# Predictions of a model fitted to DFT (not calculations)

ML-HSE06 with spin–orbit coupling gives Al0.375Ga0.625As0.875P0.125/AlGaAs (Al fraction 0.5) grown on GaAs(001) (remark: this method failed a lab check) a CBO (Al0.5Ga0.5As − Al0.375Ga0.625As0.875P0.125) of 0.03 eV. ML-r2SCAN+U, with HSE06's ε∞ gives Mg3Re2SnF18 (space group R-3) an ε_s of 5.04. ML-r2SCAN with hybrid band edges predicts that the Sr2La2O5/gallium nitride interface (remark: a learned potential made the glass; this method failed a lab check) has an electron injection barrier of 1.36 eV. ML-r2SCAN meta-GGA predicts that amorphous SiO2/HfO2 with an oxide layer of 75% Cs and 25% Zr (remark: a learned potential made the glass; this method failed a lab check; the HfO2 is largely crystalline) has a change in threshold voltage of -1.700 V. ML-RPBE gives a (212)-oriented surface of Ni5SnSi (space group P4/mmm) a *OH adsorption energy ΔE from RPBE of -0.32 eV. ML-r2SCAN meta-GGA gives VRuMg (space group Cmc2_1) a bulk modulus B of 130 GPa. ML-r2SCAN+U and HSE06 predicts that AuCoF6 (space group R-3) has an ε_s of 6.9. ML-r2SCAN+rVV10 predicts that melt-quenched amorphous Se40Si31Te25Ge4 (remark: a learned potential made the glass) has a ΔE_f of -0.22 eV/atom.